Estimates for ideal, clean interfaces

Compound & Functional & Remark & Work of separation per unit area [J/m2] \\
\hline
Imm2 Cu2SnTe3(121) on R-3m AgScO2(0001) & surrogate r²SCAN+rVV10 & this method failed a lab check: work of separation & 1.48 \\
cubic KZnF3 (100) covered by orthorhombic Ru5Si3 (100) & surrogate r²SCAN+rVV10 & this method failed a lab check: work of separation & 1.02 \\
Cmcm NiB(111) on Cmcm Pd3Te2(010) & surrogate r²SCAN+rVV10 & - & 2.11 \\
fcc Cu (110) covered by orthorhombic V2B3 (111) & surrogate r²SCAN+rVV10 & - & 3.41 \\